Crystal; Symmetry; System; Functional; Remark; Result
HgGeN2(11-2) surface; P2_1/c, No. 14; from the bulk band edges; ML-r2SCAN+rVV10; -; ionisation energy 6.0 eV
junction between Ba0.5Pb0.5Hf0.25Ge0.75O3 and KNbO3 grown on AgNbO3(001); -; -; an ML model of a dielectric-dependent hybrid+SOC; this method failed a lab check; valence band offset ΔE_v (positive if lower in KNbO3) 0.6 eV
SrZr(PO4)2(01-1) surface; P-1, No. 2; from the bulk band edges; ML-HSE06; -; ionisation energy 8.9 eV
a-Si0.65Sb0.26S0.09; -; -; ML-r²SCAN; a learned potential made the glass; static dielectric constant 17